Predictions of a model fitted to DFT for known or invented materials:

According to ML-r2SCAN+U, Ca3ZnSi2O8 (space group Pmc21) (remark: without LO-TO splitting) has a highest zone-center phonon of 1022 cm⁻¹.
At the ML-r2SCAN level, Y2CaSnO6 (space group P21/c) (remark: without LO-TO splitting) shows a highest zone-center phonon of 657 cm⁻¹.